Learned estimates of DFT results for real and hypothetical materials.

| Formula | Symmetry | Method | Rigidity modulus [GPa] |
|---|---|---|---|
| TbNi4Si | Cmmm | ML-r2SCAN | 80 |
| KBaPbSO6 | Pnma | ML-r2SCAN | 25.3 |
| Y2Ir2Cu | Immm | ML-r2SCAN | 40.3 |
| Sr7Cr2Sn5O20 | R-3m | ML-r2SCAN | 94 |
| ReOsC2 | Amm2 | ML-r2SCAN | 228 |
| SmSi2Ir2B4 | C222 | ML-r2SCAN | 94 |
| Sb4GeTe7 | P-3m1 | ML-r2SCAN+rVV10 | 23.3 |
| Ta6Cr5Pt | Immm | ML-r2SCAN | 92 |
| SnGaAl | Pnma | ML-r2SCAN | 14.0 |
| Hf3TiSi4O16 | P-4m2 | ML-r2SCAN | 112 |
| Zr5CoSb3 | P63/mcm | ML-r2SCAN | 67 |
| La2MgTi4Ga3Cu4Ni2 | P1 | ML-r2SCAN | 45.5 |